Machine-learning estimates, not calculations

According to ML-hybrid DFT (HSE06), a defect pair of interstitial vanadium and Sr replacing Al in 2H-aluminium nitride has an association energy (energy cost of separating the pair) for Sr_Al (q = -1) + vanadiumᵢ (q = +2) -> (Sr_Al-vanadiumᵢ) (q = +1) of 1.59 eV.
According to ML-estimated hybrid DFT (HSE06), the O–Be complex (Oᵢ–Be_Al) in α-aluminium oxide (No. 167) has an association energy (energy cost of separating the pair) for Be_Al (q = 0) + Oᵢ (q = +1) -> (Be_Al-Oᵢ) (q = +1) of 1.53 eV.
At the ML-estimated hybrid DFT (HSE06) level, Al on Si's site next to interstitial Na in 3C-SiC (F-43m) shows an association energy (energy cost of separating the pair) for Al_Si (q = -1) + Naᵢ (q = +1) -> (Al_Si-Naᵢ) (q = 0) of 0.65 eV.
According to estimated hybrid DFT (HSE06), Re on Hf's site next to interstitial K in monoclinic HfO2 (P21/c) (remark: shallow levels aren't counted) has a (2+/+) thermodynamic transition level below the conduction band edge of 2.23 eV.
At the ML-hybrid DFT (HSE06) level, P migration by the interstitial mechanism in SiGe (F-43m) (ordered zinc-blende, charge +3) shows a migration barrier of 1.14 eV.
At the ML-predicted DFT (r2SCAN) level, Pd diffusing interstitially in zinc-blende boron nitride (charge state 0) shows a migration barrier of 1.1 eV.
According to surrogate hybrid DFT (HSE06), Al diffusing interstitially in ordered ferroelectric hafnium zirconate (charge state +1) has a migration barrier of 1.91 eV.
At the ML-hybrid DFT (HSE06) level, the F–Be complex (Fᵢ–Be_Y) in cubic yttrium(III) oxide (No. 206) (remark: shallow levels aren't counted) shows a (0/−) thermodynamic transition level above the valence band edge of 1.84 eV.
At the surrogate hybrid DFT (HSE06) level, F diffusing interstitially in tetragonal strontium titanium oxide (charge state -1) shows a migration barrier of 1.01 eV.
According to ML-predicted hybrid DFT (HSE06), the F–Co complex (Fᵢ–Coᵢ) in m-zirconium oxide has an association energy (energy cost of separating the pair) for Coᵢ (q = +1) + Fᵢ (q = -1) -> (Coᵢ-Fᵢ) (q = 0) of 0.5 eV.
According to surrogate hybrid DFT (HSE06), the Y–Cl complex (Y_Zr–Cl_O) in zirconium orthosilicate (ZrSiO₄) (No. 141) has an association energy (energy cost of separating the pair) for Fermi level at the valence band maximum of 0.55 eV.
At the ML-predicted hybrid DFT (HSE06) level, the Mg–Ca complex (Mg_Ga–Ca_Zn) in indium gallium zinc oxide (InGaZnO₄) (No. 10) (an ordered alloy) shows an association energy (energy cost of separating the pair) for Ca_Zn (q = 0) + Mg_Ga (q = 0) -> (Ca_Zn-Mg_Ga) (q = 0) of 0.11 eV.
At the estimated hybrid DFT (HSE06) level, the vacancy–Ca complex (Va_Se–Ca_Zn) in cubic zinc(II) selenide (remark: shallow levels aren't counted) shows a (2+/0) thermodynamic transition level below the conduction band edge of 1.1 eV.
At the surrogate hybrid DFT (HSE06) level, the vacancy–B complex (Va_In–B_Ga) in CuAu-type As₂GaIn (an ordered alloy) (remark: shallow levels aren't counted) shows a (−/2−) thermodynamic transition level above the valence band edge of 0.44 eV.
At the ML-estimated DFT (r2SCAN) level, Cu diffusing interstitially in orthorhombic disilicon dinitride oxide (charge state -1) shows a migration barrier of 0.42 eV.
At the ML-hybrid DFT (HSE06) level, C on O's site next to Ti on Ge's site in rutile GeO2 (P42/mnm) shows an association energy (energy cost of separating the pair) for C_O (q = -1) + Ti_Ge (q = 0) -> (C_O-Ti_Ge) (q = -1) of -0.35 eV.
According to ML-hybrid DFT (HSE06), interstitial Be next to interstitial Cu in MgO (Fm-3m) (remark: shallow levels aren't counted) has a (3+/+) thermodynamic transition level above the valence band edge of 4.52 eV.
According to ML-predicted hybrid DFT (HSE06), the Na–N complex (Naᵢ–N_As) in zinc-blende aluminium arsenide has an association energy (energy cost of separating the pair) for Fermi level in the middle of the gap of -0.07 eV.
At the estimated hybrid DFT (HSE06) level, the C–Ni complex (Cᵢ–Ni_Be) in wurtzite beryllia (remark: shallow levels aren't counted) shows a (+/0) thermodynamic transition level above the valence band edge of 3.83 eV.
According to surrogate hybrid DFT (HSE06), Hf on In's site next to Si on In's site in zinc-blende InP (F-43m) has an association energy (energy cost of separating the pair) for Hf_In (q = +1) + Si_In (q = +1) -> (Hf_In-Si_In) (q = +2) of -0.3 eV.
According to ML-predicted hybrid DFT (HSE06), the Ni–La complex (Niᵢ–La_Ca) in calcium difluoride (CaF₂) (No. 225) has an association energy (energy cost of separating the pair) for La_Ca (q = 0) + Niᵢ (q = -1) -> (La_Ca-Niᵢ) (q = -1) of 0.71 eV.
According to ML-predicted hybrid DFT (HSE06), the Sr–Be complex (Sr_La–Be_La) in hexagonal lanthanum(III) oxide (No. 164) (remark: shallow levels aren't counted) has a (2−/3−) thermodynamic transition level above the valence band edge of 5.17 eV.
At the ML-hybrid DFT (HSE06) level, N on O's site next to a vacancy of Si in alpha-quartz SiO2 (P3221) (remark: shallow levels aren't counted) shows a (+/0) thermodynamic transition level above the valence band edge of 2.85 eV.
According to ML-hybrid DFT (HSE06), the Zn–Na complex (Zn_La–Na_La) in rhombohedral perovskite lanthanum aluminum oxide has an association energy (energy cost of separating the pair) for Na_La (q = 0) + Zn_La (q = +1) -> (Na_La-Zn_La) (q = +1) of 0.81 eV.
At the estimated hybrid DFT (HSE06) level, the Ni–Cr complex (Niᵢ–Crᵢ) in elemental silicon-I shows an association energy (energy cost of separating the pair) for Fermi level in the middle of the gap of 0.22 eV.
At the ML-estimated hybrid DFT (HSE06) level, S on Ge's site next to interstitial O in diamond-cubic Ge (Fd-3m) (remark: shallow levels aren't counted) shows a (+/0) thermodynamic transition level above the valence band edge of 0.3 eV.
According to estimated hybrid DFT (HSE06), Be diffusing interstitially in bixbyite scandium(III) oxide (charge state +2) has a migration barrier of 1.9 eV.
At the estimated hybrid DFT (HSE06) level, O on P's site next to interstitial Be in zinc-blende GaP (F-43m) shows an association energy (energy cost of separating the pair) for O_P (q = +1) + Beᵢ (q = 0) -> (O_P-Beᵢ) (q = +1) of 1.73 eV.
According to ML-predicted DFT (r2SCAN), Br migration by the vacancy mechanism in SnO2 (P42/mnm) (rutile, on O's site, paired with a vacancy of O, charge +3) has a migration barrier of 2.24 eV.
According to estimated hybrid DFT (HSE06), the Mn–vacancy complex (Mnᵢ–Va_O) in wurtzite zinc(II) oxide (No. 186) has an association energy (energy cost of separating the pair) for neutral pair from neutral constituents of 0.62 eV.
At the ML-predicted hybrid DFT (HSE06) level, the W–Li complex (W_Cd–Li_Cd) in zinc-blende cadmium(II) telluride (remark: shallow levels aren't counted) shows a (+/0) thermodynamic transition level above the valence band edge of 0.92 eV.
According to estimated hybrid DFT (HSE06), the H–Hf complex (Hᵢ–Hf_Ga) in zinc-blende gallium(III) arsenide (remark: shallow levels aren't counted) has a (2+/0) thermodynamic transition level above the valence band edge of 0.38 eV.